{"compound": "TaIrAl2", "space_group": "I4/mmm", "method": "ML-r²SCAN", "magnetic moment [μ_B/atom]": 0.000}
{"compound": "MgGeSeO6", "space_group": "P4_2nm", "method": "ML-r²SCAN", "magnetic moment [μ_B/atom]": 0.000}